Predictions of a model fitted to DFT for real and hypothetical materials:

| Formula | Symmetry | Method | Result |
|---|---|---|---|
| Sc6Mg5Pt | Cmmm, orthorhombic | ML-r2SCAN | ħω_p 2.80 eV |
| Pr2AsSe | R-3m | ML-r2SCAN+rVV10, from the Fermi surface | directionally averaged Drude plasma energy 4.56 eV |
| Y6Ni2Al | Immm, orthorhombic | ML-r2SCAN | ħω_p 1.59 eV |
| YbCu2Ge2 | I4/mmm | ML-r2SCAN | ħω_p 4.83 eV |
| LaMg2Pd2S2 | P1 | ML-r2SCAN | ħω_p 2.15 eV |
| V6Ga3SiSbPt8 | P2/m, monoclinic | ML-r2SCAN | ħω_p 2.45 eV |
| Ta3Si | Pm-3m, cubic | ML-r2SCAN | ħω_p 4.93 eV |
| Y2MnCo2 | Cmce, orthorhombic | ML-r2SCAN | ħω_p 2.15 eV |
| Hf5Ga2P2 | Cmce, orthorhombic | ML-r2SCAN | ħω_p 2.55 eV |
| Sr2CuZn2 | C2/m | ML-r2SCAN | ħω_p 3.46 eV |
| Ca2Cr3Si2Ni2Ru3 | P4/mmm, tetragonal | ML-r2SCAN | ħω_p 2.50 eV |
| Ta3AlGa2Cu3 | P4_2/nmc, tetragonal | ML-r2SCAN | ħω_p 2.79 eV |
| GdGa4 | Imma, orthorhombic | ML-r2SCAN | ħω_p 4.16 eV |
| Yb6In5P | R-3c, rhombohedral | ML-r2SCAN | ħω_p 2.03 eV |
| LiZr6Co3Pt4Au3 | P1, triclinic | ML-r2SCAN | ħω_p 2.06 eV |
| CrFe4Co | P4/mmm, tetragonal | ML-r2SCAN | ħω_p 4.34 eV |
| Lu10Hf2ScIn8Co8Ni5 | I-4m2, tetragonal | ML-r2SCAN | ħω_p 2.01 eV |
| TiNb2Mo | C2, monoclinic | ML-r2SCAN | ħω_p 5.16 eV |
| Sc6FeTe6As2 | P-3m1, trigonal | ML-r2SCAN+rVV10 | ħω_p 1.53 eV |
| LiZr2S3 | P321, trigonal | ML-r2SCAN | ħω_p 2.67 eV |
| Y5Fe4Pd | P4/mmm, tetragonal | ML-r2SCAN | ħω_p 3.09 eV |
| LuSc2Se6 | P-3m1 | ML-r2SCAN+rVV10 | ħω_p 2.77 eV |
| Pr2SbN | P4/nmm | ML-r2SCAN | ħω_p 1.07 eV |
| La4Mg2Sn2B2Pt13 | I4/mmm, tetragonal | an ML model of the bands' velocities (r2SCAN, with PBEsol's spin-orbit correction) | plasma energy ħω_p (r2SCAN) 2.81 eV |
| Zr4TiSiAs2 | I4/mcm, tetragonal | ML-r2SCAN | ħω_p 2.49 eV |
| Mn2Si6Ir3Rh | Ama2, orthorhombic | ML-r2SCAN | ħω_p 2.74 eV |
| Er3Ir3Ga8 | Immm, orthorhombic | ML-r2SCAN | ħω_p 3.05 eV |
| Hf2Zn8Cu7Ge | I4/mmm, tetragonal | ML-r2SCAN | ħω_p 4.43 eV |
| Y10SiSnRu12 | Cmmm, orthorhombic | ML-r2SCAN | ħω_p 4.42 eV |
| LaPd4Te2 | P4_2/mnm, tetragonal | ML-r2SCAN | ħω_p 2.85 eV |
| YAlGaCuSi | P2, monoclinic | ML-r2SCAN | ħω_p 3.57 eV |
| ZrMn2GeC | Cmcm, orthorhombic | ML-r2SCAN | ħω_p 2.36 eV |